Machine-learning estimates for materials that may not exist

Formula  Space group  System  Theory  Remark  Result
orthorhombic CuGd  Cmcm  -  ML-DFT (r2SCAN)  -  stiffness coefficient c66 13.7 GPa
orthorhombic Ti2ZrCs3B9O21  Pna21  -  ML-r2SCAN shifted to the HSE06 gap  -  constringence 40.1
monoclinic Au4CuHf  C2/m  -  ML-DFT (r2SCAN)  -  volume-normalized absorption cross section of a small nanosphere in water (400–700 nm) 14.7 μm²/μm³
Y19Sn9Bi2N7  P212121  -  ML-r2SCAN+rVV10  -  estimated energy gap including spin-orbit interaction 0.00 eV
CaMg3Zn8W4O24  C2/m  Mg on W's site  ML-hybrid DFT (HSE06)  further charges may be stable  (0/-) defect level below the bottom of the conduction band 3.04 eV
hexagonal PtCuTm  P63/mmc  -  ML-DFT (r2SCAN)  -  ε″ (interband, 3 eV) 12.3
triclinic KMg2F8  P-1  -  ML-r2SCAN+rVV10 shifted to the HSE06 gap  -  optical anisotropy Δn in the long-wavelength limit 0.64
monoclinic VIn2I8  C2/m  -  ML-r2SCAN with spin–orbit coupling  -  conduction-band spin-splitting constant α 0.0000 eV Å